Machine-learning estimates, not calculations

HfO2 (space group Pca21), Li-on-Hf substitution with a vacancy on the O sublattice as its nearest neighbour; ML-HSE06 (remark: shallow levels aren't counted); +1/-1 transition level relative to the CBM (downward): 4.75 eV
monoclinic ZrO2, nearest-neighbour configuration of the Ge_Zr substitutional defect and the Cr_i defect; surrogate HSE06 (remark: shallow levels aren't counted); transition level above valence band (0/-1): 3.53 eV
wurtzite AlN (space group P63mc), iron on the aluminum site next to a H_i interstitial; ML-predicted HSE06 (remark: shallow levels aren't counted); transition level for 0/-1 relative to the VBM: 4.17 eV
theta-Al2O3, Sn on Al's site next to interstitial N; ML-predicted HSE06; neutral-state association energy: 3.2 eV
4H-SiC, substitutional N on the C sublattice beside Mg in place of one C atom; estimated HSE06 (remark: shallow levels aren't counted); transition level below conduction band (+3/+2): 3 eV
diamond cubic Si (space group Fd-3m), single Mn atom replacing Si paired with Na substituting for Si at nearest-neighbour distance; estimated HSE06; energy released by the reaction Mn_Si(0) + Na_Si(-1) → Mn_Si–Na_Si(-1): 1.16 eV
SiGe, ordered as zinc blende (the real alloy is random), Pt-on-Si substitution as a nearest neighbour of a vacancy on the Si sublattice; estimated HSE06 (remark: shallow levels aren't counted); 0/-1 transition level relative to the CBM (downward): 0.63 eV
diamond-cubic Ge (space group Fd-3m), tin atom occupying a germanium site next to a carbon atom at an interstitial site; ML-HSE06; binding energy (positive if they attract) (Sn_Ge(0) + C_i(+1) → Sn_Ge–C_i(+1)): 0.22 eV
wurtzite GaN, La substituting for Ga next to a single F interstitial; surrogate HSE06; binding energy associated with La_Ga(+1) + F_i(+1) → La_Ga–F_i(+2): 0.5 eV
hexagonal La2O3, complex of a C_O substitution and substitutional tungsten on the lanthanum sublattice; ML-predicted HSE06 (remark: shallow levels aren't counted); location of ε(+2/+1) above the valence band edge: 2.71 eV
diamond, B on the C site paired with substitutional Si on the C sublattice; surrogate HSE06; complex binding energy, B_C(-1) + Si_C(0) → B_C–Si_C(-1): -1.37 eV
HfZrO4 (space group Pc), P_Hf-W_Hf pair, an ordered alloy; estimated HSE06 (remark: shallow levels aren't counted); energy of the +2/+1 transition above the valence band top: 3.53 eV
beta-Si3N4 (space group P63/m), Ba at a Si site paired with Ta replacing a Si atom; surrogate HSE06; pair binding energy at total charge 0: 1.21 eV
α-quartz SiO2, Hf in place of one Si atom next to S on the O site; ML-predicted HSE06; binding energy (positive if they attract) (Hf_Si(0) + S_O(+2) + 2 h⁺ → Hf_Si–S_O(+4)): 2.55 eV
hafnon, HfSiO4, P substituting for Si paired with Zn at a Hf site; ML-estimated HSE06; binding energy (positive if they attract) (P_Si(+1) + Zn_Hf(-1) → P_Si–Zn_Hf(0)): 0.67 eV